Surrogate-model predictions for real and hypothetical materials (not first-principles results):

With ML-DFT (r2SCAN), we obtain for Pd7As2Se2 (space group C2/m) a bulk modulus of 117 GPa.
Calculations on Cr18Fe5SiO41 (space group P-3m1) with ML-r²SCAN+U yield a bulk modulus of 217 GPa.